Wherever a method is named below, the value is a machine-learned estimate of what it would give, not a calculation or measurement. Some random noise has been added.

For In(101) on LiNbO3(11-20) (lithium niobate type) with 7.9e14 atoms/cm² of P trapped beneath the film (remark: this method failed a lab check: a work of adhesion's change between two substrates), the relaxed work of separation expected from ML-estimated r²SCAN+rVV10 is 0.8 J m⁻².
In this work, the interfacial work of separation for a layer of Pd(111) on a substrate of ZrO2(111) (baddeleyite structure) with 13.2 atoms/nm² of B sandwiched between them (remark: not checked against measurements) at the ML-estimated r²SCAN level is about 0.95 J m⁻².
What does ML-estimated r²SCAN give for the bulk-to-interface segregation energy of one Co atom in an interstitial position at the plane of contact between ScPd2Ga (relaxed from COD 1523491) and Ge(100) (remark: an idealized interface)? about -1.7 eV.
The binding energy of the complex for neutral pair from neutral constituents (positive means attraction) for a S–Al defect pair (S_i–Al_i) in zinc blende Si0.5Ge0.5 (ordered alloy), according to ML-estimated HSE06, is 1.2 eV.
Method: ML-estimated HSE06; property: E$_{b}$ (neutral pair from neutral constituents, positive if bound); structure: a defect pair of C incorporated on the Ge sublattice and Br incorporated on the Si sublattice (C$_{Ge}$–Br$_{Si}$) in zinc-blende SiGe (alloy with ordered site occupancy); value: 1.3 eV.
Result for the Si-Al pair (Si_N–Al_B) in h-boron nitride (P6_3/mmc), ML-estimated HSE06 level, binding energy E_b (> 0 is attractive) for neutral pair from neutral constituents: about 0.7 eV.
In this work, the interfacial dopant segregation energy for a single F interstitial at an interface site in the Rh2Sb (relaxed from COD 7222905)/Si(100) stack (remark: an idealized interface) at the ML-estimated r²SCAN level is -1.0 eV.
Question: For the complex formed by a Cr interstitial defect and a Li interstitial defect in Si, what is the binding energy (positive if they attract) (between neutral defects) in ML-estimated HSE06? Answer: about 0.92 eV.
